Machine-learning estimates, not calculations

bixbyite In2O3, complex of carbon at an oxygen site and a copper atom at an interstitial site; surrogate HSE06 (remark: shallow levels aren't counted); ε(+1/0) above the valence band maximum: 2.45 eV
h-BN in P63/mmc, nearest-neighbor pair of a Ta_B substitution and C on the N site; ML-estimated HSE06 (remark: shallow levels aren't counted); transition level above valence band (0/-1): 4.45 eV
α-Al2O3, Be substituting for Al paired with Mg on the Al site; surrogate HSE06 (remark: shallow levels aren't counted); E(+2/+1) − E_VBM: 0.12 eV
baddeleyite (ZrO2), complex of In replacing a Zr atom and an extra, interstitial Li atom; surrogate HSE06 (remark: shallow levels aren't counted); +1/0 level, VBM-referenced: 0.38 eV
polar orthorhombic HfO2, 1NN complex of one Be atom in an interstitial position with substitutional P on the Hf site; ML-predicted HSE06 (remark: shallow levels aren't counted); thermodynamic charge transition level (+3/+1) from the valence band: 3.61 eV
4H-SiC in P63mc, S replacing a C atom next to Zn substituting for C; ML-estimated HSE06 (remark: shallow levels aren't counted); +1/0 charge-state transition energy above the VBM: 1.03 eV
2H-WS2 in P63/mmc, Al_W-Se_S pair; ML-predicted HSE06 (remark: shallow levels aren't counted); transition level above valence band (-2/-3): 1.02 eV
C in Fd-3m, complex of a single Li interstitial and an extra Li atom between lattice sites at nearest-neighbour separation; ML-HSE06 (remark: shallow levels aren't counted); +1/0 charge-state transition energy above the VBM: 2.82 eV
β-Ga2O3 in C2/m, Li on Ga's site next to interstitial Cu; surrogate HSE06 (remark: shallow levels aren't counted); position of the +2/+1 level above the VBM: 0.38 eV
wurtzite AlN, Mn atom occupying an Al site paired with substitutional W on the Al sublattice; estimated HSE06 (remark: shallow levels aren't counted); (+3/+2) level measured from the valence band maximum: 0.8 eV
wurtzite BeO, first-neighbour pair formed by Ga substituting for O and substitutional Se on the O site; estimated HSE06 (remark: shallow levels aren't counted); position of the +5/+4 level above the VBM: 0.39 eV
crystalline InGaZnO4, with Ga and Zn ordered in rows, complex of a Sc_Zn substitution and substitutional Sr on the In sublattice; ML-HSE06 (remark: shallow levels aren't counted); location of ε(+1/0) above the valence band edge: 0.19 eV
diamond-cubic Ge, Co_Ge-Cu_i pair; estimated HSE06 (remark: shallow levels aren't counted); transition level above valence band (+1/0): 0.12 eV
cubic Sc2O3 in Ia-3, N on O's site next to P on O's site; ML-HSE06 (remark: shallow levels aren't counted); thermodynamic +2/0 level above the valence band: 3.04 eV
zinc-blende SiGe in F-43m, N at an interstitial site immediately neighbouring a single Si atom replacing Ge, an ordered alloy; ML-predicted HSE06 (remark: shallow levels aren't counted); thermodynamic +1/0 level above the valence band: 0.3 eV
rutile TiO2, complex of phosphorus substituting for titanium and a F_i interstitial; ML-HSE06 (remark: shallow levels aren't counted); 0/-2 level, VBM-referenced: 3.06 eV